Compound; Symmetry; Functional; Remark; Result
Pnma SrNbO3(010)/Im-3m W(100); -; ML-r2SCAN+rVV10; this method failed a lab check; work of separation 3.7 J/m²
MnFe2Zn6; C2/m, No. 12; ML-DFT (r2SCAN); -; plasma frequency 4.9 eV
amorphous Sn58Au42 oxide; -; ML-DFT (r2SCAN); a learned potential made the glass; static dielectric constant 15
Si1−xGex (x = 0.59375)/CdxMg1−xTe (x = 0.125), coherently strained to (001)-oriented Si0.875Ge0.125; -; ML-HSE06 + SOC; this method failed a lab check; hole barrier from the first layer into the second 0.5 eV
ZnxMg1−xSe (x = 0.375)/In0.875Ga0.125As0.5625P0.4375, coherently strained to (001)-oriented InP; -; ML-HSE06 + SOC; this method failed a lab check; hole barrier from the first layer into the second -1.3 eV
I4/mmm In(001)/Pnma Ca2Si(100); -; ML-r2SCAN+rVV10; this method failed a lab check; work of separation 1.3 J/m²
Cd2GaTaN4; R3m, No. 160; ML-DFT (r2SCAN); -; bulk modulus 153 GPa
Al3Sc(111) on Ca-ended CaZrO3(010) (orthorhombic perovskite structure); -; ML-r2SCAN+rVV10 with HSE06 band edges; -; electron barrier 1.2 eV